Neural-network predictions for possibly hypothetical materials (not simulated directly).

crystal	space group	case	functional	remark	result
CeBa2Li2S5	C2	-	ML-DFT (r2SCAN)	-	bulk modulus 44.1 GPa
Pnnm InS (101)/R-3 CaSnF6 (01-12)	-	-	ML-r2SCAN+rVV10 with HSE06 band edges	-	band offset VBM(film) − VBM(substrate) 5.76 eV
BeLiN	R3m	-	ML-DFT (r2SCAN)	-	bulk modulus 129 GPa
Sn4Be2Cs3GeP7	P-1	-	ML-r2SCAN+rVV10	-	E_f -0.35 eV atom⁻¹
Al2Sr3Si3O12	Ia-3d	-	ML-r2SCAN+U	-	effective mass of a hole (m*_h) 5.1 m₀
Ga0.87La0.13OxNy glass (N/(N+O) = 0.07)	-	-	an ML model of a learned potential	-	mass per unit volume 4.63 g/cc
Hf5Sn3–ZnSe (110) interface	-	-	ML-r2SCAN with HSE06 band edges	this method failed a lab check	electron barrier height 0.55 eV
CuSrLa6	C2/m	-	ML-DFT (r2SCAN)	-	E_f 0.01 eV atom⁻¹
AuV (010) surface	Pmmn	-	ML-BEEF-vdW, on RPBE's structures	-	energy of adsorption E_ad of hydrogen at the BEEF-vdW level 0.16 eV
Sn0.57In0.24Ga0.19O1.785 glass	-	-	ML-r2SCAN+rVV10	a learned potential made the glass	Young's modulus of elasticity 124 GPa
1L GaS on an Al (110) electrode	-	-	ML-r2SCAN+rVV10 with HSE06 band edges	this method failed a lab check	electron barrier height 0.48 eV
amorphous Co45Fe36B19	-	-	ML-DFT (r2SCAN)	a learned potential made the glass	energy of formation from the elements 0.01 eV atom⁻¹
amorphous HfO2/Pt3Cr interface	-	-	ML-DFT (r2SCAN)	a learned potential made the glass; this method failed a lab check	effective metal work function 4.80 eV
Zn6Sn2Ir	C2/m	-	ML-DFT (r2SCAN)	-	intraband plasma frequency 4.90 eV
Ga3ScN4	Cm	point defect V_N, in the growth that favours it most	ML-r2SCAN with HSE06 band edges	further charges may be stable	defect formation energy with E_F halfway between the VBM and CBM 0.94 eV
Bi (0001)/Sc2Si2O7 (111) stack	-	-	ML-r2SCAN+rVV10 with HSE06 band edges	-	electron barrier height 2.41 eV
Pm-3n Nb3Te (100)/I4/mmm Ba4As2O (001) interface	-	-	ML-r2SCAN+rVV10 with HSE06 band edges	this method failed a lab check	electron barrier height 0.03 eV
Si0.57Ge0.28P0.15O2.075 glass	-	-	ML-r2SCAN+rVV10	a learned potential made the glass	density (d) 2.69 g/cc
I4_1/amd TiO2 (101)/R-3m Sr2NBr (0001)	-	-	ML-r2SCAN+rVV10 with HSE06 band edges	-	band offset VBM(film) − VBM(substrate) -2.39 eV
AlTb7Ba3Cl7O11F (10-1) surface	C2/c	-	ML-r2SCAN+rVV10	-	surface energy γ 0.86 J/m²
monolayer ZrS3 on Ru(0001)	-	-	ML-r2SCAN+rVV10 with HSE06 band edges	this method failed a lab check	electron barrier height 0.19 eV
amorphous Hf48Sc30La22 oxide	-	-	ML-r2SCAN+rVV10	a learned potential made the glass	density (d) 7.21 g/cc
amorphous Ta2S5 on 1L MoTe2	-	-	ML-r2SCAN with hybrid band edges	a learned potential made the glass; this method failed a lab check	conduction-band offset ΔE_c (insulator relative to the semiconductor) 0.38 eV
Co (0001)/diamond-structured C (001) stack	-	-	ML-r2SCAN+rVV10	this method failed a lab check	interface separation energy 3.77 J/m²